README: all listed values are machine-learned estimates of what the stated method would give and should not be cited as calculations or measurements. Some random noise has been added.

Within the surrogate r2SCAN approximation, the bulk-to-interface transfer energy (dopant energy at the best interface site minus that in the semiconductor) for the Ta2Co (relaxed from COD 1524529)/Si(001) heterointerface hosting P at a site normally held by Si (remark: an idealized interface) takes the value about -0.8 eV.
The entry for germanium with an extra Hf atom between lattice sites sitting right next to the S_Ge substitutional defect records the surrogate HSE06 neutral-pair binding energy (positive when the pair is more stable than its separate neutral parts) as 1.5 eV.
Question: For a defect pair in SiGe, ordered as zinc blende (the real alloy is random) with one B atom in an interstitial position next to an interstitial Li atom (remark: all defects neutral), what is the defect-defect binding energy in surrogate HSE06? Answer: about 1.1 eV.
The short answer is that the surrogate HSE06 defect-defect binding energy for a defect pair in Ge (Fd-3m) with interstitial Li next to Mg on a host lattice site (remark: all defects neutral) is 1.5 eV.
For the neutral-pair binding energy (positive when the pair is more stable than its separate neutral parts) of a pair of adjacent defects in germanium comprising the vanadium interstitial and P on a host lattice site, surrogate HSE06 yields 0.68 eV.
System: the O_i defect added to the BV complex in silicon (remark: all defects neutral); functional: surrogate HSE06; interstitial trapping energy: 2.51 eV.
As for CuAu(101)/Ti-ended TiB2(0001) (aluminium diboride structure) with 10.5 atoms of H per square nanometre between film and substrate (remark: not checked against measurements), the interfacial work of separation (both surfaces relaxed, impurity retained by the one that binds it more strongly) with surrogate r2SCAN comes out at 1.4 J/m2.
The short answer is that the surrogate HSE06 binding energy (separated minus paired, all defects neutral) for one Ta atom in place of a host Si atom immediately neighbouring interstitial N in SiGe, ordered as zinc blende (the real alloy is random) is 2.9 eV.
The short answer is that the surrogate r2SCAN relaxed adhesion energy (work per area to split the interface, minimized over which surface keeps the impurity) for the W(110)/rock salt-type HfC(001) stack with 5.8e14 N atoms per square centimetre between the layers (remark: not checked against measurements) is about 2.05 J/m2.
Next is the 1NN complex of an interstitial vanadium atom with Ge at a site normally held by Si in silicon, where surrogate HSE06 puts the pair binding strength (energy by which the neutral pair lies below its separate neutral constituents) at 0.15 eV.
